Estimated by a model fitted to DFT

ML-r²SCAN+rVV10 gives the TiSi2(111) (Fddd)/orthorhombic Ag3Sn(100) interface a W_sep of 1.48 J/m².

ML-r²SCAN+rVV10 gives the cubic ZnS(110)/cubic LuN(100) interface a W_sep of 0.6 J/m².

ML-r²SCAN+rVV10 gives the tetragonal Ta3B2(100)/tetragonal YSi2(101) interface a W_sep of 4.01 J/m².

ML-r²SCAN+rVV10 predicts that the orthorhombic Cu3Sn(100)/cubic Rh2P(110) interface has a W_sep of 2.81 J/m².

ML-r²SCAN+rVV10 gives the cubic Mo(100)/tetragonal TiH2(101) interface a W_sep of 3.61 J/m².

ML-r²SCAN+rVV10 gives P4/mmm TiAl(101) on P213 ZrOS(110) (remark: this method failed a lab check: work of separation) a W_sep of 1.69 J/m².

ML-r²SCAN+rVV10 predicts that C2/m Nb2Se(100) on I4/mcm W5Si3(100) has a W_sep of 2.21 J/m².

ML-r²SCAN+rVV10 predicts that the hexagonal InGaO3(11-20)/tetragonal PrOCl(001) interface has a W_sep of 0.63 J/m².